Estimates for ideal, clean interfaces

{"formula": "Ga(010) on SrMoO4(112) (scheelite structure)", "xc": "estimated r2SCAN+rVV10", "remark": "this method failed a lab check: a work of adhesion's change between two substrates", "work of separation [J/m²]": 0.66}